Machine-learning estimates, not calculations

F-43m AlSb(100) on P21/m ZrS3(001) / estimated r2SCAN+rVV10 / work of separation W<sub>sep</sub> 0.3 J m-2
CoAl(110) on a N-terminated tungsten carbide-type TaN(0001) substrate / estimated r2SCAN+rVV10 (remark: this method has passed no lab check, and failed one on pairs that react) / work of separation W<sub>sep</sub> 4.1 J m-2
C2/m MgV2O6(001) on Pnma PbBr2(101) / estimated r2SCAN+rVV10 / work of separation W<sub>sep</sub> 0.2 J m-2
tetragonal MgF<sub>2</sub>(100) on a trigonal BaSb<sub>2</sub>O<sub>6</sub>(11-20) substrate / estimated r2SCAN+rVV10 / work of separation W<sub>sep</sub> 0.8 J m-2
Pm-3m TbZn(100) on P4/nmm BaHI(001) / estimated r2SCAN+rVV10 (remark: this method failed a lab check: work of separation) / work of separation W<sub>sep</sub> 0.6 J m-2
hexagonal Nb<sub>2</sub>AlC(0001) on a rhombohedral MnTiO<sub>3</sub>(10-14) substrate / estimated r2SCAN+rVV10 (remark: this method failed a lab check: work of separation) / work of separation W<sub>sep</sub> 2.8 J m-2
rhombohedral Bi(0001) on a cubic ScB<sub>12</sub>(111) substrate / estimated r2SCAN+rVV10 / work of separation W<sub>sep</sub> 1.2 J m-2
tetragonal MoO<sub>2</sub>(001) on a rhombohedral SbI<sub>3</sub>(01-12) substrate / estimated r2SCAN+rVV10 (remark: this method failed a lab check: work of separation) / work of separation W<sub>sep</sub> 0.7 J m-2
rhombohedral Ga<sub>3</sub>PO<sub>7</sub>(11-20) on a monoclinic GdNbO<sub>4</sub>(110) substrate / estimated r2SCAN+rVV10 / work of separation W<sub>sep</sub> 1.9 J m-2
rhombohedral CuRhO<sub>2</sub>(01-12) on a tetragonal SnO<sub>2</sub>(100) substrate / estimated r2SCAN+rVV10 / work of separation W<sub>sep</sub> 1.2 J m-2
Zn(0001) on a Ca-terminated CaSnO<sub>3</sub>(010) substrate / estimated r2SCAN+rVV10 (remark: this method failed a lab check: a work of adhesion's change between two substrates) / work of separation W<sub>sep</sub> 0.9 J m-2
Cmcm HfSi2(010) on R-3c Fe2O3(01-12) / estimated r2SCAN+rVV10 (remark: this method failed a lab check: work of separation) / work of separation W<sub>sep</sub> 2.8 J m-2